Estimated by a model fitted to DFT

With ML-predicted HSE06 hybrid DFT, we obtain for C on O's site next to Se on O's site in monoclinic ZrO2 [P21/c] an E_bind ((C_O-Se_O)⁰ formed from C_O⁰ + Se_O⁰, positive means attraction) of 1.3 eV. With ML-HSE06 hybrid DFT, we obtain for the Al-Au pair (Al_Si–Au_C) in 4H-silicon carbide an E_bind (n-type limit, E_F = E_c, positive means attraction) of -0.9 eV. With ML-HSE06 hybrid DFT, we obtain for the Zr-Cu pair (Zr_Al–Cuᵢ) in alpha-alumina [R3̄c] (remark: shallow levels aren't counted) a (+1/0) thermodynamic transition level above the valence band edge of 6.22 eV. With ML-HSE06 hybrid DFT, we obtain for the Y-vacancy pair (Y_Ga–V_Ga) in monoclinic gallium oxide an E_bind (Fermi level at the host's own trapped hole's level, positive means attraction) of -0.04 eV. Calculations on the P-Ni pair (P_Ga–Niᵢ) in wurtzite gallium nitride [P6₃mc] with surrogate HSE06 hybrid DFT yield an E_bind ((P_Ga-Niᵢ)⁺³ formed from P_Ga⁺² + Niᵢ⁺¹, positive means attraction) of -1 eV. Calculations on Cd on Al's site next to Ti on Al's site in wurtzite AlN [P63mc] with estimated HSE06 hybrid DFT (remark: shallow levels aren't counted) yield a (-1/-2) thermodynamic transition level below the conduction band edge of 0.04 eV. Calculations on a vacancy of Hf next to interstitial Co in monoclinic HfO2 [P21/c] with estimated HSE06 hybrid DFT yield an E_bind (n-type limit, E_F = E_c, positive means attraction) of 1.23 eV. Calculations on diffusion of the N_Si-V_Si complex in diamond-cubic silicon (q=-2) with ML-predicted r2SCAN meta-GGA yield a migration barrier of 2.37 eV.